Wherever a method is named below, the value is a machine-learned estimate of what it would give, not a calculation or measurement. Some random noise has been added.

The short answer is that the surrogate HSE06 defect-pair binding energy for SiGe, ordered as zinc blende (the real alloy is random) with the Bi-on-Si substitution sitting right next to Li at an interstitial site (remark: all defects neutral) is about 0.36 eV.
Turning to the 1NN complex of a single Mo atom replacing Hf with Cr at an interstitial site in polar orthorhombic HfO2, the surrogate HSE06 binding energy (energy released when two neutral defects form a neutral pair) amounts to 6.02 eV.
The entry for a single O interstitial in the interfacial region of amorphous Ti0.8Si0.2O2/SiGe(001) (remark: an idealized interface; a learned potential made the glass) records the surrogate r2SCAN best-site segregation energy (interface minus semiconductor interior) as -1.3 eV.
The surrogate r2SCAN result for the impurity-modified work of separation of Pb(001)/Ti-ended 211 MAX-type Ti2AlC(0001) with 11.4 C atoms per square nanometre between film and substrate (remark: not checked against measurements) is 0.87 J/m².
Modelling In(101)/NbB(010) (CrB structure) with N at a dose of 4.4e14 cm^-2 between film and substrate (remark: this method has passed no lab check, and failed one on pairs that react) with surrogate r2SCAN+rVV10, one finds that the relaxed work of separation (impurity left on the energetically preferred surface) is 1.7 J/m².
